Surrogate-model predictions

At the ML-r²SCAN+rVV10 level, R-3m Sr2NBr(10-14) on a Fm-3m Li2O(111) substrate shows a work of separation of 0.4 J/m².

At the ML-r²SCAN+rVV10 level, I4_1/amd Mo2N(001) on a Pm-3m AuZn(110) substrate shows a work of separation of 2.7 J/m².